Machine-learning estimates

- (112)-oriented tetragonal LiSc4Sn3 surface [I4/mmm, no. 139]: ML-DFT (r2SCAN) work function 3.6 eV
- Na(110)/Al2O3(11−20) (corundum type): ML-r2SCAN+rVV10 with HSE06 band edges electron barrier 2.3 eV
- monoclinic MnSiS4 [C2/m, no. 12]: ML-r2SCAN+rVV10 and PBEsol+U electronic permittivity 13
- tetragonal ScTiP [P4/nmm, no. 129]: ML-DFT-PBEsol shear modulus 77 GPa
- orthorhombic ZrTi2N3 [Immm, no. 71]: ML-DFT (r2SCAN) resistivity at 300 K 24 μΩ cm
- monoclinic K6Rb2BaW4O17 [Cm, no. 8]: ML-DFT (r2SCAN) hole mass 21 m_e
- (01-11)-oriented trigonal NaCuCdS2 surface [P3m1, no. 156]: ML-DFT (r2SCAN) ionization potential 4.1 eV
- orthorhombic Ti2VO4 [Cmmm, no. 65]: ML-r2SCAN+U, with HSE06's ε∞ static dielectric constant 16
- monoclinic KOH·H2O [P2_1/c, no. 14]: ML-DFT (r2SCAN) estimated band gap 5.1 eV
- Co(0001)/BN(0001) (layered boron nitride type): ML-r2SCAN+rVV10 with HSE06 band edges electron barrier 3.3 eV
- triclinic Ca3Si2Ge(BO3)6 [P-1, no. 2]: ML-HSE06, on the structure from r2SCAN electronic permittivity in HSE06 2.9
- Hg0.5Mg0.5Te/CdTe interface grown on Hg0.0625Cd0.9375Te(001): ML-HSE06 + SOC (remark: this method failed a lab check) electron barrier from the first layer into the second 0.2 eV
- orthorhombic HfVCu [Cmcm, no. 63], neutral vanadium vacancy (Vac_V), V-rich limit: ML-DFT (r2SCAN) formation energy 2.0 eV
- a-Mg0.6Ga0.4O1.2 deposited on 4H-SiC: ML-r2SCAN with hybrid band edges (remark: a learned potential made the glass; this method failed a lab check) electron barrier -0.5 eV
- monoclinic Ca2NiTeO6 [P2_1/c, no. 14], neutral O vacancy (VO), O-rich limit: ML-DFT (r2SCAN) formation energy 3.6 eV
- (111)-oriented cubic Li2MgNi surface [F-43m, no. 216]: ML-DFT (r2SCAN) work function 2.9 eV
- monoclinic FeGeVO5 [C2/c, no. 15]: ML-r2SCAN+U static dielectric constant 20
- ZrSnSiO6 [P2/c], Si and Sn on each other's sites, charge: 0: ML-DFT (r2SCAN) energy to exchange two nearby atoms 2.5 eV
- rhombohedral VKF6 [R-3, no. 148]: ML-r2SCAN+rVV10 bulk modulus 21 GPa
- amorphous Si86Mg14 oxynitride with 32% N: ML-DFT (r2SCAN) (remark: a learned potential made the glass) static dielectric constant 6.2
- As0.2Sb0.06Se0.48S0.26 glass: ML-r2SCAN+D3 (remark: a learned potential made the glass) formation energy 0.0 eV/atom
- a-Nd0.6Al0.4O0.91Sb0.39 deposited on 4H-SiC: ML-r2SCAN with hybrid band edges (remark: a learned potential made the glass; this method failed a lab check; 4f levels left out) electron barrier 0.1 eV
- 1L GeSe in contact with Hf(0001): ML-r2SCAN+rVV10 unrelaxed work of separation 4.5 J/m²
- amorphous Fe64Na36 oxide: ML-r2SCAN+rVV10 (remark: a learned potential made the glass) Young's modulus 66 GPa
- Ca3Au/AlP(110) interface: ML-r2SCAN with HSE06 band edges (remark: this method failed a lab check) electron barrier 0.5 eV
- (001)-oriented tetragonal Tl2MgSiS4 surface [I-42m, no. 121], from the bulk band edges: ML-hybrid DFT (HSE06) ionization potential 4.9 eV
- Zn0.44Sn0.37Si0.19O1.56 glass: ML-r2SCAN+rVV10 (remark: a learned potential made the glass) Young's modulus 102 GPa
- HfIn10Ag13Au6 [Cmcm]: ML-DFT (r2SCAN) formation energy -0.1 eV/atom
- amorphous In43Si33Sn24 oxide: ML-r2SCAN with HSE06's shift (remark: a learned potential made the glass; this method failed a lab check) estimated Tauc gap 3.0 eV
- Sc2O3 [C2/m], Mn on Sc's site: ML-r2SCAN with HSE06 band edges (remark: further charges may be stable) transition level above valence band (0/-1) 3.2 eV
- Zr2PSb [P63/mmc], (0001) surface: ML-DFT (r2SCAN) adsorption energy of H by r2SCAN -1.3 eV
- orthorhombic ordered Sc0.5Al0.5N [Pmc2_1, no. 26], Mg substituting for Sc (MgSc), growth conditions giving the lowest defect formation energy: ML-r2SCAN with HSE06 band edges (remark: further charges may be stable) formation energy with Fermi level in mid gap -0.3 eV